{"compound": "BiMnTaO5", "space_group": "P-1", "system": "(100) surface", "method": "ML-r²SCAN+U", "IP [eV]": 4.69}
{"compound": "cubic TiW(100) [bcc (100)]/tetragonal Nb5Si3(100) interface", "method": "ML-r²SCAN+rVV10", "remark": "this method failed a lab check", "work of separation [J/m^2]": 4.52}
{"compound": "Al", "space_group": "Fm-3m", "system": "dilute Ag solute", "method": "ML-DFT (r2SCAN)", "solution energy E_sol (elemental solute reference) [eV]": 0.21}
{"compound": "MgAgF3", "space_group": "P-4", "system": "(121) surface, from the bulk band edges", "method": "ML-DFT (r2SCAN)", "IP [eV]": 6.94}
{"compound": "FrAs2Se4", "space_group": "P-1", "system": "(0 0 1) surface", "method": "ML-r²SCAN+rVV10", "surface energy σ [J/m^2]": 0.22}
{"compound": "Pd2Cu4Cs4Br9Cl3", "space_group": "P-1", "method": "ML-r²SCAN+rVV10", "hole effective mass [m_e]": 5.5}
{"compound": "interface between a-Al0.9Hf0.1O1.33N0.15 and InGaSb2", "method": "ML-r²SCAN with hybrid band edges", "remark": "a learned potential made the glass; this method failed a lab check", "conduction-edge offset (Al0.9Hf0.1O1.33N0.15 minus InGaSb2) [eV]": 2.99}
{"compound": "Np4Y4Rb7CsTe16", "space_group": "P-1", "method": "ML-r²SCAN+rVV10", "hole effective mass [m_e]": 3.7}
{"compound": "Te40As29Sb21Si10 glass", "method": "ML-r²SCAN+D3", "remark": "a learned potential made the glass", "formation energy [eV/atom]": 0.05}
{"compound": "Sr15Nb6CoGe2", "space_group": "R3m", "method": "ML-DFT (PBEsol)", "incompressibility [GPa]": 23.3}
{"compound": "Li3Ba2SbO6", "space_group": "Fddd", "system": "(111) surface", "method": "ML-DFT (r2SCAN)", "IP [eV]": 3.82}
{"compound": "AlAuTe2", "space_group": "Ibam", "system": "N_Te", "method": "ML-hybrid DFT (HSE06)", "remark": "further charges may be stable", "acceptor ionization energy (0/1−) [eV]": 0.14}
{"compound": "GaLiSeS", "space_group": "Cc", "method": "ML-DFT (r2SCAN)", "shear modulus of elasticity [GPa]": 21.1}
{"compound": "Ag5Al5Sr4Ba6Se20", "space_group": "P-1", "system": "neutral V_Se, Se-rich", "method": "ML-r²SCAN+rVV10", "formation energy E_f [eV]": 2.45}
{"compound": "AgCu2AsO4", "space_group": "P4/n", "method": "ML-r²SCAN+rVV10", "formation energy [eV/atom]": -0.80}
{"compound": "amorphous Be0.9Ti0.1O1.1 on GaN", "method": "ML-r²SCAN with hybrid band edges", "remark": "a learned potential made the glass; this method failed a lab check", "conduction-edge offset (Be0.9Ti0.1O1.1 minus GaN) [eV]": 2.03}